Estimates for ideal, clean interfaces

[surrogate r2SCAN+rVV10] Fm-3m ThSe(100) on F-43m GaSb(100) (remark: this method failed a lab check: work of separation): work of separation = 1.62 J/m²